Predictions of a model fitted to DFT (not first-principles results)

At the ML-HSE06 + spin-orbit coupling level, a Hg$_{0.0625}$Cd$_{0.8125}$Mg$_{0.125}$S$_{0.125}$Se$_{0.875}$/Al$_{0.4375}$In$_{0.5625}$As heterostructure, coherently strained to (110)-oriented GaSb (remark: this method failed a lab check) shows a hole barrier from the first layer into the second of -0.8 eV.
According to ML-HSE06 + spin-orbit coupling, an Al$_{0.3125}$Ga$_{0.6875}$As$_{0.6875}$P$_{0.3125}$/Al$_{0.1875}$Ga$_{0.8125}$As$_{0.875}$P$_{0.125}$ heterostructure, coherently strained to (001)-oriented GaAs (remark: this method failed a lab check) has a hole barrier from the first layer into the second of -0.1 eV.
According to ML-HSE06 + spin-orbit coupling, Al0.375Ga0.625Sb/InAs0.25P0.4375Sb0.3125 on GaSb(110) (remark: this method failed a lab check) has a hole barrier from the first layer into the second of 0.3 eV.
At the ML-HSE06 + spin-orbit coupling level, a Zn$_{0.375}$Mg$_{0.625}$Se$_{0.625}$Te$_{0.375}$/In$_{0.25}$Al$_{0.75}$As$_{0.5625}$Sb$_{0.4375}$ heterostructure, coherently strained to (110)-oriented GaSb (remark: this method failed a lab check) shows a hole barrier from the first layer into the second of -1.1 eV.
According to ML-HSE06 + spin-orbit coupling, a Ge$_{0.6875}$Si$_{0.3125}$/Ge$_{0.375}$Si$_{0.625}$ heterostructure, coherently strained to (001)-oriented Ge (remark: this method failed a lab check) has a hole barrier from the first layer into the second of 0.2 eV.
According to ML-HSE06 + spin-orbit coupling, an Al$_{0.75}$In$_{0.25}$Sb/Cd$_{0.0625}$Mg$_{0.9375}$S$_{0.5}$Te$_{0.5}$ heterostructure, coherently strained to (001)-oriented InP (remark: this method failed a lab check) has a hole barrier from the first layer into the second of 1.7 eV.
According to ML-HSE06 + spin-orbit coupling, Al0.1875Ga0.8125As/AlAs0.8125Sb0.1875 on GaAs(001) (remark: this method failed a lab check) has a hole barrier from the first layer into the second of 0.1 eV.
According to ML-HSE06 + spin-orbit coupling, an In$_{0.6875}$Ga$_{0.3125}$As$_{0.5}$Sb$_{0.5}$/InAs heterostructure, coherently strained to (001)-oriented Al$_{0.875}$Ga$_{0.125}$Sb (remark: this method failed a lab check) has a hole barrier from the first layer into the second of 0.3 eV.
According to ML-HSE06 + spin-orbit coupling, an In$_{0.625}$Al$_{0.375}$As$_{0.3125}$P$_{0.6875}$/In$_{0.25}$Al$_{0.75}$As$_{0.3125}$P$_{0.6875}$ heterostructure, coherently strained to (001)-oriented InP (remark: this method failed a lab check) has a hole barrier from the first layer into the second of 0.0 eV.
According to ML-HSE06 + spin-orbit coupling, Hg0.0625Cd0.9375S/GaAs on GaAs(001) (remark: this method failed a lab check) has a hole barrier from the first layer into the second of -1.3 eV.
At the ML-HSE06 + spin-orbit coupling level, In0.125Ga0.875Sb/AlSb on Zn0.5Cd0.5Te(001) (remark: this method failed a lab check) shows a hole barrier from the first layer into the second of 0.5 eV.
According to ML-HSE06 + spin-orbit coupling, a Ga$_{0.4375}$In$_{0.5625}$As/In$_{0.0625}$Al$_{0.875}$Ga$_{0.0625}$As heterostructure, coherently strained to (001)-oriented InP (remark: this method failed a lab check) has a hole barrier from the first layer into the second of 0.3 eV.
At the ML-HSE06 + spin-orbit coupling level, InP/In0.75Al0.25As0.25P0.75 on GaAs(001) (remark: this method failed a lab check) shows a hole barrier from the first layer into the second of 0.0 eV.
According to ML-HSE06 + spin-orbit coupling, a Ga$_{0.4375}$In$_{0.5625}$P/Ga$_{0.9375}$In$_{0.0625}$As heterostructure, coherently strained to (001)-oriented In$_{0.25}$Al$_{0.75}$P (remark: this method failed a lab check) has a hole barrier from the first layer into the second of -0.5 eV.
At the ML-HSE06 + spin-orbit coupling level, a Cd$_{0.8125}$Zn$_{0.1875}$S/Hg$_{0.4375}$Zn$_{0.5625}$S$_{0.4375}$Se$_{0.5625}$ heterostructure, coherently strained to (110)-oriented InP (remark: this method failed a lab check) shows a hole barrier from the first layer into the second of -0.6 eV.
At the ML-HSE06 + spin-orbit coupling level, GaSb/In0.8125Al0.1875As on InSb(001) (remark: this method failed a lab check) shows a hole barrier from the first layer into the second of 0.4 eV.
According to ML-HSE06 + spin-orbit coupling, a ZnTe$_{0.5625}$S$_{0.4375}$/In$_{0.75}$Al$_{0.125}$Ga$_{0.125}$P heterostructure, coherently strained to (001)-oriented GaAs (remark: this method failed a lab check) has a hole barrier from the first layer into the second of 0.2 eV.
At the ML-HSE06 + spin-orbit coupling level, AlAs0.6875Sb0.3125/Al0.625Ga0.375As0.5625P0.4375 on GaAs(001) (remark: this method failed a lab check) shows a hole barrier from the first layer into the second of 0.6 eV.
At the ML-HSE06 + spin-orbit coupling level, an Al$_{0.875}$In$_{0.125}$N/GaN heterostructure, coherently strained to (10$\bar{1}$0)-oriented In$_{0.125}$Al$_{0.875}$N (remark: this method failed a lab check) shows a hole barrier from the first layer into the second of -0.5 eV.
According to ML-HSE06 + spin-orbit coupling, a MgTe$_{0.3125}$Se$_{0.6875}$/CdS heterostructure, coherently strained to (001)-oriented GaSb (remark: this method failed a lab check) has a hole barrier from the first layer into the second of 0.3 eV.
At the ML-HSE06 + spin-orbit coupling level, an In$_{0.625}$Ga$_{0.375}$As$_{0.5625}$P$_{0.4375}$/In$_{0.25}$Al$_{0.5625}$Ga$_{0.1875}$As$_{0.875}$Sb$_{0.125}$ heterostructure, coherently strained to (001)-oriented InP (remark: this method failed a lab check) shows a hole barrier from the first layer into the second of 0.0 eV.
At the ML-HSE06 + spin-orbit coupling level, an In$_{0.125}$Ga$_{0.875}$As$_{0.1875}$Sb$_{0.8125}$/In$_{0.5}$Al$_{0.5}$As$_{0.625}$Sb$_{0.375}$ heterostructure, coherently strained to (110)-oriented InP (remark: this method failed a lab check) shows a hole barrier from the first layer into the second of 0.5 eV.
According to ML-HSE06 + spin-orbit coupling, an AlP/AlP$_{0.8125}$As$_{0.1875}$ heterostructure, coherently strained to (001)-oriented Al$_{0.9375}$Ga$_{0.0625}$As (remark: this method failed a lab check) has a hole barrier from the first layer into the second of -0.1 eV.
At the ML-HSE06 + spin-orbit coupling level, a Ga$_{0.25}$Al$_{0.75}$N/InSb heterostructure, coherently strained to (0001)-oriented AlN (remark: this method failed a lab check) shows a hole barrier from the first layer into the second of -2.5 eV.
According to ML-HSE06 + spin-orbit coupling, a GaAs/GaP$_{0.3125}$As$_{0.6875}$ heterostructure, coherently strained to (001)-oriented AlP$_{0.6875}$Sb$_{0.3125}$ (remark: this method failed a lab check) has a hole barrier from the first layer into the second of 0.1 eV.
According to ML-HSE06 + spin-orbit coupling, Al0.875Ga0.125As/In0.0625Al0.3125Ga0.625As on GaAs(001) (remark: this method failed a lab check) has a hole barrier from the first layer into the second of -0.4 eV.
According to ML-HSE06 + spin-orbit coupling, an AlP$_{0.75}$As$_{0.25}$/Ge$_{0.40625}$Si$_{0.59375}$ heterostructure, coherently strained to (001)-oriented Si$_{0.75}$Ge$_{0.25}$ (remark: this method failed a lab check) has a hole barrier from the first layer into the second of -1.0 eV.
According to ML-HSE06 + spin-orbit coupling, an In$_{0.3125}$Ga$_{0.6875}$As$_{0.75}$Sb$_{0.25}$/Al$_{0.0625}$In$_{0.9375}$P heterostructure, coherently strained to (001)-oriented In$_{0.375}$Al$_{0.625}$As (remark: this method failed a lab check) has a hole barrier from the first layer into the second of 0.8 eV.
At the ML-HSE06 + spin-orbit coupling level, a Ga$_{0.875}$Al$_{0.125}$N/Zn$_{0.9375}$Cd$_{0.0625}$O heterostructure, coherently strained to (0001)-oriented GaN (remark: this method failed a lab check) shows a hole barrier from the first layer into the second of -0.2 eV.
At the ML-HSE06 + spin-orbit coupling level, GaSb/In0.0625Al0.4375Ga0.5As0.25Sb0.75 on GaSb(001) (remark: this method failed a lab check) shows a hole barrier from the first layer into the second of 0.3 eV.
At the ML-HSE06 + spin-orbit coupling level, an AlP$_{0.75}$As$_{0.25}$/Ga$_{0.75}$In$_{0.25}$As heterostructure, coherently strained to (001)-oriented In$_{0.3125}$Al$_{0.6875}$P (remark: this method failed a lab check) shows a hole barrier from the first layer into the second of -1.0 eV.
According to ML-HSE06 + spin-orbit coupling, a Cd$_{0.5625}$Zn$_{0.4375}$Se/Al$_{0.875}$In$_{0.125}$As heterostructure, coherently strained to (001)-oriented Zn$_{0.375}$Cd$_{0.625}$Se (remark: this method failed a lab check) has a hole barrier from the first layer into the second of -0.6 eV.